# ML estimates for possibly hypothetical materials (not calculations)

ML-DFT (r2SCAN) run on CsF₄Hg (space group P31m) finished: static permittivity = 8.0
ML-r2SCAN+U and PBEsol+U run on Ba₂F₇Mo (space group P1) finished: static permittivity = 9.4
ML-DFT (r2SCAN) run on La2Ag2O2TeS (space group P4mm) finished: static permittivity = 22.3
ML-r2SCAN+U+rVV10 and HSE06 run on F₇MoNi₃O₂ (space group Fmmm) finished: static permittivity = 6.9
ML-DFT (r2SCAN) run on AlInGa2Sb4 (space group P21) finished: static permittivity = 15.1
ML-r2SCAN and HSE06 run on AsHO₅Sn (space group P1̄) finished: static permittivity = 7.2
ML-r2SCAN and r2SCAN+rVV10 run on CdS₂Zn (space group P3m1) finished: static permittivity = 8.8
ML-r2SCAN and r2SCAN+rVV10 run on Ge₂Te₅ (space group P1) finished: static permittivity = 23.8
ML-r2SCANh run on BaSb₂O₈·Li₂O (space group P1̄) finished: static permittivity = 8.2
ML-r2SCAN and HSE06 run on Nd13O20 (space group Pbcn) finished: static permittivity = 17.6
ML-r2SCAN0 run on B₆ClNa₂O₁₀Rb (space group P2₁2₁2₁) finished: static permittivity = 5.18
ML-r2SCANh run on LiO₂Rb (space group P6₃/mmc) finished: static permittivity = 7.9
ML-DFT (r2SCAN) run on Ba₂NiO₆U (space group P2₁/c) finished: static permittivity = 16.7
ML-DFT (r2SCAN) run on Na₂O₁₁P₂SrY₂ (space group I4/mmm) finished: static permittivity = 13.2
ML-r2SCAN and r2SCAN+rVV10 run on Al₂KMg₂SbTe₄ (space group C2) finished: static permittivity = 8.8
ML-r2SCAN+U and HSE06 run on FeVO4 (space group C2/m) finished: static permittivity = 22.8